| crystal | space group | functional | remark | result |
|---|---|---|---|---|
| Rb4Co4Te12IrPt | P-1 | ML-hybrid DFT (HSE06) | - | estimated electronic band gap 0.2 eV |
| film of Na(110) (Im-3m) on LaSe(100) (Fm-3m) | - | ML-r2SCAN+rVV10 | this method failed a lab check | work of separation W_sep 0.5 J/m² |
| Ca16Hg7MnRa8S32 | Cm, monoclinic | ML-DFT (r2SCAN) | - | shear modulus 21 GPa |
| interface between RhSb and Ga2AsP(110) | - | ML-r2SCAN with HSE06 band edges | this method failed a lab check | ΦBn 1.2 eV |
| interface between LaPb3 and F-terminated diamond(110) | - | ML-DFT (r2SCAN) | - | interfacial energy per unit area (γ_int) -4.8 J/m² |
| Al6NiGeAs6P2(001) surface | Pmm2, orthorhombic | ML-DFT (r2SCAN) | - | ionization energy 5.4 eV |
| SrPd2Ge2(102) surface | P4/nmm, tetragonal | ML-DFT (r2SCAN) | - | surface formation energy 0.9 J/m² |
| NaLiSc2Se4(01-15) surface | R-3m, rhombohedral | ML-DFT (r2SCAN) | - | surface formation energy 0.5 J/m² |
| Ni-N-H-O glass (29 at.% N, 11 at.% H and 7 at.% O, balance Ni, 2.497 g/cm3) | - | ML-DFT (r2SCAN) | a learned potential made the glass | total dielectric constant (electronic + ionic) 15 |
| Ge(CO3)2 | Pa-3 | ML-r2SCAN+rVV10 | - | estimated electronic band gap 4.6 eV |
| Cs4PdP2S8 | P-1, triclinic | ML-r2SCAN+rVV10 | - | shear modulus 7 GPa |
| ZnSe/In0.125Ga0.875As0.3125P0.6875 interface, (001) orientation, at the in-plane lattice constant of Ge | - | ML-HSE06 + SOC | this method failed a lab check | valence band step from In0.125Ga0.875As0.3125P0.6875 to ZnSe -0.7 eV |